Properties predicted by machine learning for possibly hypothetical materials.

Crystal  Symmetry  Theory  Remark  Result
Fe20Ge3B6  Fm-3m  ML-DFT-r2SCAN  -  shear modulus G 82 GPa
HoAl2PPbS8  P3  ML-DFT-r2SCAN  -  isotopically pure average lattice thermal conductivity at 300 K (r2SCAN, BTE) 0.7 W/(m·K)
Ga2RhV  Imma  ML-DFT-r2SCAN  -  shear modulus G 75 GPa
monolayer PtTe2 on Ru(10-11)  -  ML-r2SCAN+rVV10  -  unrelaxed work of adhesion 2.1 J/m²
amorphous GeSbTeS (atomic ratio Ge:Sb:Te:S = 19:19:53:9)  -  ML-r2SCAN+rVV10  a learned potential made the glass  formation energy 0.0 eV per atom
NbPt/a-SiO2  -  ML-DFT-r2SCAN  a learned potential made the glass  unrelaxed W_sep 1.3 J/m²
amorphous Zr–Si–Ca–O–N (15.8 at.% Zr, 12.3 at.% Si, 10.4 at.% Ca, 51 at.% O and 10.4 at.% N)  -  ML-DFT-r2SCAN  a learned potential made the glass  low-frequency dielectric constant 15
V2PaBa3O9  Cm  ML-r2SCAN+U+rVV10  -  mh* 4 m0
Ni12Co8Nb15As4  I4/m  ML-DFT-r2SCAN  -  predicted energy gap 0.0 eV
AuCa8Sb5  Pmma  ML-r2SCAN+rVV10  -  E_f -1.2 eV per atom
amorphous GeSiTe (atomic ratio Ge:Si:Te = 15:19:66)  -  ML-DFT-r2SCAN  a learned potential made the glass  low-frequency dielectric constant 15
Cu3Au(111)/single-layer SnS2 contact  -  ML-r2SCAN+rVV10  -  unrelaxed work of adhesion 1.3 J/m²
amorphous Si49Ca40Ti11 oxide  -  ML-r2SCAN+rVV10  a learned potential made the glass  formation energy -3.2 eV per atom
BCuS2  Pmmm  ML-DFT-r2SCAN  -  plasma energy ħω_p 2.3 eV
amorphous TiSiSe (atomic ratio Ti:Si:Se = 19:41:40)  -  ML-r2SCAN+rVV10  a learned potential made the glass  Young's modulus (Y) 49 GPa
Na2LiRhH6  P-3m1  ML-DFT-HSE06  -  predicted energy gap 4.1 eV